Q: What does ML-r2SCAN meta-GGA give for SrScMnInCuAg₇ in #6?
A: The R(550 nm) is 60.6 %.

Task: estimate the ML-r2SCAN meta-GGA result for SmGdSi₂Ni₂ in #160.
Answer: R(550 nm) 44.2 %

Q: What does ML-r2SCAN meta-GGA give for Mg₂ZrNi₉ in #123?
A: The R(550 nm) is 63.4 %.

Q: What does ML-r2SCAN meta-GGA give for Y2Pd4GaGe3 in P-4m2?
A: The R(550 nm) is 52.1 %.

Q: What does ML-r2SCAN meta-GGA give for Sc₃Ir₂Zn in #123?
A: The R(550 nm) is 50.0 %.

Task: estimate the ML-r2SCAN meta-GGA result for Sc₁₆Si₂Sn₃Ge₃Te₄S₄ in #146.
Answer: R(550 nm) 41.2 %

Task: estimate the ML-r2SCAN meta-GGA result for HfZrAu₆ in #12.
Answer: R(550 nm) 46.8 %

Task: estimate the ML-r2SCAN meta-GGA result for YbAs₂ in #194.
Answer: R(550 nm) 41.6 %

Q: What does ML-r2SCAN meta-GGA give for Pd₇AgSe₂Zn₂ in #139?
A: The R(550 nm) is 59.7 %.

Task: estimate the ML-r2SCAN meta-GGA result for PtO(VO₄) in #15.
Answer: R(550 nm) 23.2 %

Task: estimate the ML-r2SCAN meta-GGA result for PtCuAs₂ in #164.
Answer: R(550 nm) 65.3 %

Task: estimate the ML-r2SCAN meta-GGA result for Hg₂UF₆ in #162.
Answer: R(550 nm) 31.7 %